ML estimates for known or invented materials (not simulated directly):

* amorphous B–N–H (53 at.% B, 42 at.% N and 5 at.% H, ρ = 3.420 g/cm³): ML-r2SCAN meta-GGA (remark: a learned potential made the glass) ε(0) 9.2
* amorphous Zn74C26 at 2.184 g/cm³: ML-r2SCAN meta-GGA (remark: a learned potential made the glass) ε(0) 16.9
* amorphous Al0.84Si0.16O1.58: ML-r2SCAN meta-GGA (remark: a learned potential made the glass) ε(0) 7.8
* amorphous Ni33Si67 (ρ = 2.320 g/cm³): ML-r2SCAN meta-GGA (remark: a learned potential made the glass) ε(0) 17.3
* amorphous Si0.43Ge0.32Al0.25O1.875: ML-r2SCAN meta-GGA (remark: a learned potential made the glass) ε(0) 5.17
* amorphous Ta45Bi34Nb21 oxide: ML-r2SCAN meta-GGA (remark: a learned potential made the glass) ε(0) 24.1
* amorphous Ge0.9W0.1O2.1: ML-r2SCAN meta-GGA (remark: a learned potential made the glass) ε(0) 5.95
* amorphous Ge0.83B0.17OxNy (N/(N+O) = 0.33): ML-r2SCAN meta-GGA (remark: a learned potential made the glass) ε(0) 7.7
* amorphous Al0.43Si0.34B0.23O1.67: ML-r2SCAN meta-GGA (remark: a learned potential made the glass) ε(0) 5.21
* amorphous Se32Ti68: ML-r2SCAN meta-GGA (remark: a learned potential made the glass) ε(0) 17.3
* amorphous Zr0.45Si0.32Hf0.23O2: ML-r2SCAN meta-GGA (remark: a learned potential made the glass) ε(0) 14.2
* amorphous Fe66B22Li12 oxide: ML-r2SCAN meta-GGA (remark: a learned potential made the glass) ε(0) 11.5
* amorphous Sn0.59Ga0.32Ta0.09O1.885: ML-r2SCAN meta-GGA (remark: a learned potential made the glass) ε(0) 14.1
* amorphous In0.67Zn0.22Si0.11O1.445: ML-r2SCAN meta-GGA (remark: a learned potential made the glass) ε(0) 14.3
* amorphous Sn0.7Hf0.16In0.09W0.05O2.005: ML-r2SCAN meta-GGA (remark: a learned potential made the glass) ε(0) 15.4
* amorphous As35Ge23Te42: ML-r2SCAN meta-GGA (remark: a learned potential made the glass) ε(0) 20.9
* amorphous Al0.77P0.23OxNy (N/(N+O) = 0.08): ML-r2SCAN meta-GGA (remark: a learned potential made the glass) ε(0) 7.26
* amorphous Te0.39Al0.31Bi0.3O1.695: ML-r2SCAN meta-GGA (remark: a learned potential made the glass) ε(0) 17.0
* amorphous Hf0.47Si0.39Ba0.14OxNy (N/(N+O) = 0.5): ML-r2SCAN meta-GGA (remark: a learned potential made the glass) ε(0) 15.0
* amorphous Nb0.64Bi0.36O2.14: ML-r2SCAN meta-GGA (remark: a learned potential made the glass) ε(0) 27.7
* amorphous Co83Ge12Ta5 oxide: ML-r2SCAN meta-GGA (remark: a learned potential made the glass) ε(0) 13.0
* amorphous Ga20Ge29Se51: ML-r2SCAN meta-GGA (remark: a learned potential made the glass) ε(0) 17.2
* amorphous As19Ge9Se62Te10: ML-r2SCAN meta-GGA (remark: a learned potential made the glass) ε(0) 11.1
* amorphous Cu40Ge28Zn20P12 oxide: ML-r2SCAN meta-GGA (remark: a learned potential made the glass) ε(0) 9.7
* amorphous Al0.53Ca0.31Si0.16OxNy (N/(N+O) = 0.3): ML-r2SCAN meta-GGA (remark: a learned potential made the glass) ε(0) 10.4
* amorphous Hf0.39Al0.39Y0.14Sc0.08O1.695: ML-r2SCAN meta-GGA (remark: a learned potential made the glass) ε(0) 15.3
* amorphous Ge15S37Sb8Te40: ML-r2SCAN meta-GGA (remark: a learned potential made the glass) ε(0) 17.7
* amorphous Ge37In23Se23Te17: ML-r2SCAN meta-GGA (remark: a learned potential made the glass) ε(0) 28.1
* amorphous Si63Ba19Ni18 oxide: ML-r2SCAN meta-GGA (remark: a learned potential made the glass) ε(0) 7.23
* amorphous Si0.87Ti0.13OxNy (N/(N+O) = 0.47): ML-r2SCAN meta-GGA (remark: a learned potential made the glass) ε(0) 7.6
* amorphous Ge21Sb18Se61: ML-r2SCAN meta-GGA (remark: a learned potential made the glass) ε(0) 15.1
* amorphous Si0.75Hf0.25O2: ML-r2SCAN meta-GGA (remark: a learned potential made the glass) ε(0) 5.80